Values estimated by a neural network:

We ran ML-DFT-r2SCAN on Sc2Mn3Ga4Ni3 (C2/m) and found that its cell volume per atom is 14.6 Å^3/atom.
We ran ML-DFT-r2SCAN on Sc2W3O12 (P213) and found that its cell volume per atom is 18.8 Å^3/atom.